Estimated by a model fitted to DFT

ML-predicted r2SCAN+rVV10 predicts that a tetragonal HfH2 (112)/tetragonal TiAl (101) junction has a work of separation of 2.7 J/m².
ML-predicted r2SCAN+rVV10 gives a pyrite CoS2 (100)/orthorhombic YGe3 (010) junction a work of separation of 2.7 J/m².
ML-predicted r2SCAN+rVV10 predicts that CuAu (101) in contact with YSi (010) (CrB type) (remark: this method has passed no lab check, and failed one on pairs that react) has a work of separation of 2.3 J/m².
ML-predicted r2SCAN+rVV10 gives a C49 ZrSi2 (010)/Heusler Co2MnGe (100) junction a work of separation of 4.6 J/m².
ML-predicted r2SCAN+rVV10 predicts that a hexagonal Be (0001)/tetragonal CuGaSe2 (110) junction (remark: this method failed a lab check: work of separation) has a work of separation of 0.9 J/m².
ML-predicted r2SCAN+rVV10 predicts that a hexagonal NiSb (10-10)/SiO2 (001) (P41212) junction (remark: this method failed a lab check: work of separation) has a work of separation of 0.8 J/m².
ML-predicted r2SCAN+rVV10 gives P63/mmc Zr(10-11) on P63/mmc WS2(0001) (remark: this method failed a lab check: work of separation) a work of separation of 2 J/m².
ML-predicted r2SCAN+rVV10 gives a fluorite ThO2 (111)/rhombohedral InSe (0001) junction a work of separation of 0.5 J/m².